Properties predicted by machine learning for real and hypothetical materials

Ge₃Se₄Sr (P31m) / ML-r2SCAN+rVV10 / bulk over shear modulus 1.75
AgAsCaO₄ (P2₁/c), Si substitutional on As / ML-r2SCAN, against HSE06's band edges / defect's deepest level, from the nearer band edge 1.05 eV
Be₅Ca₇O₂₈Si₈ (P1) / ML-r2SCAN, of the electrons alone, at long wavelengths / birefringence 0.015
BaSi2-type barium digermanide / ML-r2SCAN shifted to the HSE06 gap / onset of direct absorption at 1 per μm 1.27 eV